Surrogate-model predictions

c-In2O3, titanium–carbon defect pair (Ti_In–C_In); estimated DFT-HSE06 (remark: shallow levels aren't counted); transition level above valence band (+3/+2): 0.22 eV
monoclinic Ga2O3, gallium–germanium defect pair (Ga_i–Ge_Ga); ML-estimated DFT-HSE06; binding energy (positive if they attract) (Fermi level at the conduction band's bottom): 0.22 eV
polar orthorhombic HfO2 (Pca21), vanadium interstitial defect adjacent to a lithium interstitial defect; surrogate DFT-HSE06 (remark: shallow levels aren't counted); transition level below conduction band (-3/-4): 0.15 eV
wurtzite BeO, titanium interstitial migration, 2+ charge state; ML-predicted DFT-r2SCAN; migration barrier: 1.28 eV
3C-SiC, fluorine–manganese defect pair (F_i–Mn_Si); ML-predicted DFT-HSE06 (remark: shallow levels aren't counted); transition level above valence band (+2/+1): 0.39 eV
fluorite-type CoSi2, antimony–vacancy pair moving on the cobalt sublattice; surrogate DFT-r2SCAN; migration barrier: 2.89 eV
wurtzite AlN, niobium–manganese defect pair (Nb_Al–Mn_Al); ML-estimated DFT-HSE06 (remark: shallow levels aren't counted); transition level above valence band (+2/+1): 1.17 eV
CaF2 (Fm-3m), phosphorus–indium defect pair (P_Ca–In_Ca); surrogate DFT-HSE06; binding energy (positive if they attract) (In_Ca(0) + P_Ca(-1) → In_Ca–P_Ca(-1)): 1.38 eV
rock-salt MgO, carbon interstitial migration, 2- charge state; surrogate DFT-HSE06; migration barrier: 2.23 eV
HfZrO4 (Pc), chromium–titanium defect pair (Cr_i–Ti_Hf), modeled as an ordered alloy; surrogate DFT-HSE06; binding energy (positive if they attract) (Ti_Hf(0) + Cr_i(+4) → Ti_Hf–Cr_i(+4)): 0.84 eV
diamond (C), magnesium–iron defect pair (Mg_C–Fe_C); ML-DFT-HSE06 (remark: shallow levels aren't counted); transition level above valence band (0/-1): 3.56 eV
baddeleyite (ZrO2), strontium–cadmium defect pair (Sr_Zr–Cd_Zr); ML-DFT-HSE06 (remark: shallow levels aren't counted); transition level above valence band (0/-1): 1.06 eV
zinc-blende GaAs, vanadium interstitial defect adjacent to a substitutional strontium impurity at the gallium site; estimated DFT-HSE06; binding energy (positive if they attract) (Sr_Ga(-1) + vanadium_i(+2) → Sr_Ga–vanadium_i(+1)): 0.88 eV
c-BAs, fluorine–beryllium defect pair (F_i–Be_B); estimated DFT-HSE06; binding energy (positive if they attract) (Be_B(-1) + F_i(-1) → Be_B–F_i(-2)): -0.26 eV
diamond-cubic Si, zirconium interstitial migration, 1+ charge state; ML-DFT-r2SCAN; migration barrier: 2.36 eV
hexagonal La2O3 (P-3m1), Li on La's site next to Te on O's site; ML-DFT-HSE06 (remark: shallow levels aren't counted); transition level below conduction band (+6/+4): 4.62 eV